Estimates from a network trained on simulations for materials that may not exist (not first-principles results):

Sn4NiCuU2 (space group Pmmn, No. 59) by ML-DFT-r2SCAN -> largest magnetic moment from the spin density integrated over an atomic sphere 2.46 μB